Every entry in this file is a machine-learned estimate of what the listed functional would return, not a calculated or measured result. Some random noise has been added.

Going by ML-DFT-HSE06, the binding energy (positive if they attract) (between neutral defects) for the phosphorus-sodium pair (P_O–Naᵢ) in α-quartz germanium dioxide (P3₁21) should be 2.91 eV.
The entry for one scandium atom adsorbed on the sheet in the first coordination shell of the cobalt adatom in ML MoS₂ records the ML-DFT-HSE06 complex binding energy (sum of the two neutral formation energies minus that of the neutral pair) as 2.4 eV.
For a system consisting of Ba_{La}-B_{i} in rhombohedral perovskite lanthanum aluminum oxide, the ML-DFT-HSE06 pairing energy (isolated defects minus complex) for neutral pair from neutral constituents is about 5.1 eV.
Estimated pair binding energy (neutral pair from neutral constituents, isolated defects minus complex) for interstitial manganese next to a substitutional strontium impurity at the boron site in c-boron nitride (ML-DFT-HSE06): 5.6 eV.
The ML-DFT-HSE06 data give the pairing energy for neutral defects (energy released on pairing) for the complex formed by an Al-on-Ti substitution and a Ru-on-Ti substitution in rutile titania as about 0.8 eV.
For a vacancy of Ce next to interstitial C in ceria (CeO2) (Fm-3m), we find the ML-DFT-HSE06 binding energy of the complex for neutral pair from neutral constituents (energy cost of separating the pair) to be 3.5 eV.
The ML-DFT-HSE06 prediction for the pairing energy for neutral defects (energy released on pairing) of the B-Na pair (B_i–Na_i) in hexagonal La2O3 is about 1.4 eV.
The ML-DFT-HSE06 result for the binding energy E_b for neutral defects (positive = bound) of Sn on Zr's site next to interstitial W in monoclinic ZrO2 (P21/c) is about 0.74 eV.
What does ML-DFT-HSE06 give for the binding energy (neutral pair relative to its separate neutral parts, positive if bound) of a single calcium atom replacing Mo in the first coordination shell of a single iron adatom in ML MoSe₂? about 1.94 eV.
We report the ML-DFT-HSE06 neutral-pair binding energy for the 1NN complex of the Br_S substitutional defect with the chlorine adatom in ML WS₂ as about 2.0 eV.
The ML-DFT-HSE06 value of the binding energy (positive if they attract) (between neutral defects) for the Si_S–Zr_i pair in zinc-blende ZnS is about 4.96 eV.
